NbCoO4 (Pccn, No. 56) by ML-r2SCAN+rVV10 → hole mass (along c) 4.4 m_e
AgLi5P2 (P63/mmc, No. 194) by ML-r2SCAN meta-GGA → hole mass (along c) 2.24 m_e
SnAg2RaS4 (I222, No. 23) by ML-r2SCAN meta-GGA → hole mass (along c) 0.69 m_e
LiSn3AlP3O12F (P-1, No. 2) by ML-r2SCAN meta-GGA → hole mass (along c) 1.76 m_e
In2MnSeO8 (Cmmm, No. 65) by ML-r2SCAN+U → hole mass (along c) 2.91 m_e
PaSr2NdO6 (C2/m, No. 12) by ML-r2SCAN meta-GGA → hole mass (along c) 2.01 m_e
KLaP4O12 (C2/c) by ML-r2SCAN meta-GGA → hole mass (along c) 7.5 m_e
SnAlAsO6 (P-31c, No. 163) by ML-r2SCAN meta-GGA → hole mass (along c) 1.84 m_e
YBO3 (R3m) by ML-r2SCAN meta-GGA → hole mass (along c) 2.66 m_e
K4PbO5 (I4) by ML-r2SCAN meta-GGA → hole mass (along c) 15.6 m_e
IrCaH6 (R-3m, No. 166) by ML-r2SCAN meta-GGA → hole mass (along c) 1.23 m_e
Ca(BF4)2 (C2/c) by ML-r2SCAN+U+rVV10 → hole mass (along c) 10.7 m_e
GaNiSc2Se5 (Cmc21, No. 36) by ML-r2SCAN+rVV10 → hole mass (along c) 2.97 m_e
Mg2CoO6 (Cmce, No. 64) by ML-r2SCAN+U+rVV10 → hole mass (along c) 3.5 m_e
Fe3NaCs2Si3O12 (Pnma, No. 62) by ML-r2SCAN meta-GGA → hole mass (along c) 15.8 m_e
Na2SeRuSb2 (Pmc21, No. 26) by ML-r2SCAN+rVV10 → hole mass (along c) 1.32 m_e